Q: What does ML-r2SCAN with HSE06 band edges give for Na on Li's site in LiNb3O8 (space group Cmcm) (in the growth that favours it most) (remark: further charges may be stable)?
A: The formation energy with Fermi level in mid gap is 0.03 eV.

Q: What does ML-DFT-r2SCAN give for Cu4ZrTe4 (space group No. 161)?
A: The energy of formation is -0.36 eV/atom.

Q: What does ML-r2SCAN+rVV10 with HSE06 band edges give for Se vacancy in K3NaSe2 (space group Ibam) (remark: further charges may be stable)?
A: The transition level above valence band (0/-1) is 3.40 eV.

Q: What does ML-r2SCAN+U give for Pb2ZnMoO6 (space group No. 44)?
A: The bulk modulus is 78 GPa.

Q: What does ML-DFT-r2SCAN give for a (100)-oriented Nb4N3 surface (space group No. 139)?
A: The surface energy is 1.72 J/m2.

Q: What does ML-DFT-r2SCAN give for Cr3GaC (space group No. 221)?
A: The energy of formation is -0.02 eV/atom.

Q: What does ML-DFT-r2SCAN give for a (12-35)-oriented Ti4Mn2CoTe surface (space group No. 166)?
A: The work function is 3.66 eV.

Task: estimate the ML-DFT-r2SCAN result for a (11-1)-oriented Cd8Hg4Ge3VO16 surface (space group No. 8).
Answer: surface energy 0.44 J/m2